Machine-learning estimates, not calculations

ML-HSE06 gives Li on Hf's site next to N on O's site in HfO2 [Pca21] an association energy ((Li_{Hf}–N_{O})[−3] from Li_{Hf}[−3] + N_{O}[0], positive = bound) of 0.16 eV.